formula & space group & system & theory & result \\
\hline
tetragonal CdZn$_{4}$TeSe$_{4}$ & I$\bar{4}$m2 & - & ML-r²SCAN+rVV10 & Young's modulus 65 GPa \\
Pb10Fe5WTe4O30 & P-1 & - & ML-r²SCAN+U shifted to the HSE06 gap & birefringence at long wavelengths 0.04 \\
tetragonal ZnF$_{2}$ (zinc fluoride) & I4$_{1}$/amd & - & ML-DFT-r2SCAN & vibrational free energy (600 K) -95 meV/atom \\
Ag2AlBO4 & P42/nnm & Fe on B's site & ML-r²SCAN, against HSE06's band edges & defect's deepest level, from the nearer band edge 0.8 eV \\